These calculated values have been blurred a little, so none is exact.

Method: approximate r²SCAN; property: segregation energy per defect; structure: a (11-24) grain boundary in Ru with S in hole 3; value: -3.0 eV.
Within the approximate r2SCAN (Ansatz, on a learned potential's structure, mesh ang: 48) approximation, the segregation energy per defect for a (21-30) Ru GB with O solute in interstitial void 1 takes the value about -2.13 eV.
Modelling the Ru (11-22) GB + 2 C (interstitial, sites 2 and 3) with approximate r²SCAN, one finds that the segregation energy per defect is -0.7 eV.
The segregation energy per defect that approximate r²SCAN assigns to a Σ5(210) grain boundary in Ir with Si in hole 1 is about -1.44 eV.
Note that the approximate r2SCAN (Ansatz, on a learned potential's structure, mesh ang: 24, spin orbit: True) segregation energy per defect for the W Σ3(112) grain boundary with Si substituted at the loose site is about -0.24 eV.
With exchange and correlation described by approximate r2SCAN (Ansatz, on a learned potential's structure, mesh ang: 32), the segregation energy per defect for a Σ3(112) grain boundary in Mo with its tight atom taken out, in a 4-fold cell is -0.2 eV.
The segregation energy per defect for a (11-23) grain boundary in ruthenium where S occupies void 1 and C occupies void 2, according to approximate r2SCAN (VASP, on a learned potential's structure, coarse mesh), is -1.42 eV.
Density functional theory with approximate r²SCAN puts the segregation energy per defect for the Ru (11-23) GB + 2 S (interstitial, sites 1 and 2) at about -2.5 eV.
For a Σ5(310) Mo GB with C_i at site 1, approximate r²SCAN gives the segregation energy per defect as -2.7 eV.
At the approximate r2SCAN (Ansatz) level, the segregation energy per defect for a Σ9(221) grain boundary in Co with C at interstitial sites 1 and 3 is -0.5 eV.
